Formula	Space group	Functional	Result
NaMgP	P4/nmm	ML-r²SCAN	r2SCAN high-frequency relative permittivity 6.09
triclinic Mo3Se8H4	P1	ML-r2SCAN+rVV10	estimated bandgap 1.40 eV